Al3VO7 (P212121) was studied in ML-r2SCAN+U, where its CBM effective mass equals 13 m_0.

amorphous B0.49Sr0.32La0.19O1.34 was studied in ML-r²SCAN (remark: a learned potential made the glass), where its ε_s equals 11.

A S dopant on a Cl site in actinium chloride (AcCl3) (P6_3/m) was studied in ML-HSE06 (remark: further charges may be stable), where its acceptor ionization energy (0/-) equals 2.6 eV.

Ca2Ni4InSb3 (P-4m2) was studied in ML-r²SCAN, where its estimated energy band gap equals 0.0 eV.